A fitted model's guesses for possibly hypothetical materials:

When Pnma SrNbO3(010) on Pnma Sr3GeO(010) is calculated with ML-r2SCAN+rVV10 with HSE06 band edges (remark: this method failed a lab check), the electron injection barrier is 0.58 eV. We ran ML-r2SCAN+rVV10 with HSE06 band edges on an Al (111) [Fm-3m]/CdTe (110) [F-43m] Schottky contact (remark: this method failed a lab check) and found that its electron injection barrier is 0.24 eV. We ran ML-r2SCAN+rVV10 with HSE06 band edges on Fm-3m Th(110) on F-43m CdS(110) (remark: this method failed a lab check) and found that its electron injection barrier is -0.01 eV. We ran ML-HSE06 + SOC on the interface of GaSb with MgSTe (Te content 56.25%) on InP(001) (remark: this method failed a lab check) and found that its valence band offset ΔE_v (positive if lower in the second layer) is 1.72 eV. When K2Mn3Se4 (Ibam) (at 300 K) is calculated with ML-r2SCAN+rVV10, the κ_L (isotopically pure) is 1.27 W/m·K. When Mg7Zn8NiSn8 (Pmn2_1) is calculated with ML-r2SCAN meta-GGA, the ΔE_f is -0.09 eV per atom. When the (010) Au2SiS3 surface (P-1) is calculated with ML-r2SCAN+rVV10, the ionization potential is 5.99 eV. When the Al (111)–single-layer SnSe2 interface is calculated with ML-r2SCAN+rVV10 with HSE06 band edges (remark: this method failed a lab check), the electron injection barrier is 0.43 eV. When Sc8Mn4Rh9Au27 (Pm) is calculated with ML-r2SCAN meta-GGA, the ΔE_f is -0.54 eV per atom. When the (110) surface of AlZr2Se2 (I4/mmm) is calculated with ML-r2SCAN+rVV10, the workfunction is 3.85 eV. We ran ML-r2SCAN meta-GGA on VO(PO4) (C2/c) (at 300 K) and found that its κ_L (isotopically pure) is 6.5 W/m·K. We ran an ML model of a learned potential on glassy Ta7Ge14Se79 (at.%) and found that its mass density (ρ) is 4.22 g cm⁻³. We ran ML-r2SCAN meta-GGA on SiO2/HfO2 (amorphous, oxide dipole layer with Al/Sm = 50/50) (remark: a learned potential made the glass; this method failed a lab check; the HfO2 is largely crystalline) and found that its threshold voltage shift is -0.253 V. When a dilute Mn impurity in Pt (Fm-3m) is calculated with ML-r2SCAN meta-GGA, the enthalpy of solution from the pure element is -2.15 eV. When ZnTe (110) [F-43m] on SrV2O6 (100) [Pnma] is calculated with ML-r2SCAN+rVV10 with HSE06 band edges, the valence band offset ΔE_v (positive if lower in the substrate) is 3.79 eV. When SrCuF6 (R-3) is calculated with ML-r2SCAN meta-GGA, the hole effective mass m_p* is 7.6 m_e.